- ZnGeSiO5 (No. 62), point defect Mn_Ge: ML-r2SCAN with HSE06 band edges (remark: further charges may be stable) (-/0) acceptor level above the valence band 3.3 eV
- ZnCaBaSb2 (No. 36), point defect Li_Ca: ML-r2SCAN with HSE06 band edges (remark: further charges may be stable) (-/0) acceptor level above the valence band 0.0 eV
- LiCuS2 (Pnnm), Cu vacancy: ML-DD-RSH-CAM (remark: further charges may be stable) (-/0) acceptor level above the valence band 0.8 eV
- W2BaTeO9 (No. 4), point defect N_O: ML-HSE06 (remark: further charges may be stable) (-/0) acceptor level above the valence band 1.6 eV
- NdMoO4Br (P-1), Re on Mo's site: ML-r2SCAN with HSE06 band edges (remark: further charges may be stable; 4f levels left out) (-/0) acceptor level above the valence band 2.3 eV
- MgS (No. 225), point defect P_S: ML-r2SCAN with HSE06 band edges (remark: further charges may be stable) (-/0) acceptor level above the valence band 1.3 eV
- Cd8Cs9Fr3F28 (No. 62), point defect F_i: ML-r2SCAN with HSE06 band edges (remark: further charges may be stable) (-/0) acceptor level above the valence band 1.5 eV
- Sr6CaHfB6O18 (No. 148), point defect Fe_Sr: ML-r2SCAN with HSE06 band edges (remark: further charges may be stable) (-/0) acceptor level above the valence band 4.8 eV
- AgRb3Si4 (No. 59), point defect Ag_Si: ML-HSE06 (remark: further charges may be stable) (-/0) acceptor level above the valence band 0.9 eV
- double perovskite YSr2SbO6, point defect Li_Sr: ML-r2SCAN with HSE06 band edges (remark: further charges may be stable) (-/0) acceptor level above the valence band 1.1 eV
- CuCl (No. 141), point defect V_Cl: ML-DD-RSH-CAM (remark: further charges may be stable) (-/0) acceptor level above the valence band 2.6 eV
- NaSr2Si3O9H (No. 2), point defect N_O: ML-DD-RSH-CAM (remark: further charges may be stable) (-/0) acceptor level above the valence band 4.6 eV
- Li4GeO4 (No. 63), point defect Fe_Li: ML-HSE06 (remark: further charges may be stable) (-/0) acceptor level above the valence band 5.9 eV
- GeO2 (P42/mnm), F on O's site: ML-r2SCAN with HSE06 band edges (remark: further charges may be stable) (-/0) acceptor level above the valence band 3.9 eV
- Sr2MgIn2N4 (C2/c), Pt on Sr's site: ML-DD-RSH-CAM (remark: further charges may be stable) (-/0) acceptor level above the valence band 1.5 eV
- RbKSn2Sb2 (I41/a), Sr on K's site: ML-r2SCAN+rVV10 with HSE06 band edges (remark: further charges may be stable) (-/0) acceptor level above the valence band 0.9 eV